Rough figures, taken from calculations and perturbed at random

At the approximate HSE06 level, C on N's site next to O on N's site in β-Si3N4 (remark: C_N–O_N(-1) has rearranged away from the named sites; the host may rearrange around C_N–O_N(-1); C_N–O_N(-2) has rearranged away from the named sites; the host may rearrange around C_N–O_N(-2)) shows a ε(-1/-2) referenced to the valence band edge of 4.6 eV.
According to approximate HSE06, the Ti_Al substitutional defect as a nearest neighbour of C occupying one O site in alpha-Al2O3 (R-3c) (remark: C_O–Ti_Al(+5) may not be converged; C_O–Ti_Al(+4) may not be converged) has a (+5/+4) level measured from the valence band maximum of 1.08 eV.